A fitted model's guesses for possibly hypothetical materials.

Calculations on Sr2Ca10LaAl2InGa5 (P4/mmm) with ML-r2SCAN yield an average elastic wave velocity v_m of 2.91 km/s.